# Approximate values from a learned model for real and hypothetical materials

We ran ML-r²SCAN with HSE06's shift on amorphous Hf61Al25Si14 oxide (remark: a learned potential made the glass; this method failed a lab check) and found that its estimated Tauc band gap is 5.73 eV. When Au25Hf3InLi2 [R-3m] is calculated with ML-r2SCAN, the estimated E_gap is 0.00 eV. We ran ML-r2SCAN on IrRuTb2 [Fm-3m] and found that its room-temperature resistivity is 5.0 μΩ-cm. We ran ML-r2SCAN on amorphous Si66Y17U17 oxide (remark: a learned potential made the glass) and found that its per-atom formation energy is -3.00 eV/atom. We ran ML-r2SCAN on AlPdRhZr [F-43m] and found that its ħω_p is 4.74 eV. We ran ML-r²SCAN+rVV10 with HSE06 band edges on monolayer SnO on Co(10-10) (remark: this method failed a lab check) and found that its n-type barrier height is 1.78 eV. When Cu2FeH7O20Sr7 [Pnma] is calculated with ML-HSE06, the estimated E_gap is 1.80 eV. We ran ML-r²SCAN+rVV10 on an isolated Pa solute atom in elemental antimony [R-3m] and found that its ΔH_sol (elemental solute reference) is 0.52 eV.